However they are worded, all statements below give machine-learned estimates of the named method's results, not calculations or measurements. Some random noise has been added.

System: an interface between NbGe2 and Ge(110) containing a single tungsten interstitial (remark: an idealized interface); functional: ML-estimated r²SCAN; segregation energy: -3.39 eV.
Turning to interstitial sulfur held at a complex of one vacancy and four Te on adjoining lattice sites in diamond-cubic Ge (Fd-3m), the ML-estimated HSE incremental binding energy (separate cluster and interstitial minus the combined complex, all neutral) amounts to 0.59 eV.
Based on ML-estimated HSE, the interstitial detachment energy (cost of moving the added interstitial far from the cluster, all species neutral) for nitrogen at an interstitial site bound to a vacancy decorated with four Mg on adjacent substitutional sites in silicon-I is estimated at 2.8 eV.
Turning to the amorphous Dy2O3/SiGe(001) heterointerface hosting the Ru_i defect (remark: an idealized interface; a learned potential made the glass), the ML-estimated r²SCAN segregation energy (final minus initial energy as the dopant leaves the semiconductor interior for the best interface site) amounts to about -0.3 eV.
For the Si_Ge substitutional defect at the junction of amorphous Al2Si2O7 and Ge(001) (remark: an idealized interface; a learned potential made the glass), the minimum segregation energy (interface minus semiconductor interior, at the most favourable site) expected from ML-estimated r²SCAN is -2.6 eV.
Q: What is the ML-estimated HSE interstitial binding energy (relative to the existing neutral cluster and a distant neutral interstitial, positive if bound) for copper at an interstitial site bound to a cluster of one Be substituted next to a vacancy in diamond-cubic Ge (Fd-3m)? A: 2.94 eV.
Going by ML-estimated HSE, the association energy (energy cost of separating the pair) for neutral defects for Pdᵢ-Crᵢ in B1 MgO should be 2.7 eV.
The predicted E_bind (positive = bound) for neutral pair from neutral constituents for the Li_i–F_i complex in diamond-cubic germanium (Fd-3m), using ML-estimated HSE, is 1.3 eV.
Checked the ML-estimated r²SCAN relaxed work of separation (impurity left on the energetically preferred surface) for X1 oxyorthosilicate-type La2SiO5(-101) covered first with an amount of chlorine equivalent to 0.91 ML and then with Ru(0001) (remark: not checked against measurements) and got 0.7 J m-2.
The incremental interstitial binding energy that ML-estimated HSE assigns to an extra sulfur atom between lattice sites added to the vacancy-dopant cluster In3V in diamond cubic Si (Fd-3m) (remark: all defects neutral) is about 5.0 eV.
For an interstitial tantalum atom at the Si(001) face beneath a layer of amorphous HfSiO4 (remark: an idealized interface; a learned potential made the glass), the ML-estimated r²SCAN minimum segregation energy (interface minus semiconductor interior, at the most favourable site) is 0.6 eV.
